ML estimates for possibly hypothetical materials (not calculations)

We ran ML-DFT-r2SCAN on Al2Cr2SO12 (P42/mnm) and found that its mean lattice thermal conductivity with one isotope of each element at 300 K by the Boltzmann equation in r2SCAN is 4.7 W/(m K).
When IrScS3 (Pnma) (at 300 K) is calculated with ML-r2SCAN+rVV10, the isotopically pure lattice thermal conductivity is 7.5 W/(m K).
When Cs2SOCl5 (Pmc21) (at 300 K) is calculated with ML-r2SCAN+rVV10, the isotopically pure lattice thermal conductivity is 0.40 W/(m K).
When AgSc3SiSe7 (P63) (at 300 K) is calculated with ML-DFT-r2SCAN, the isotopically pure lattice thermal conductivity is 1.06 W/(m K).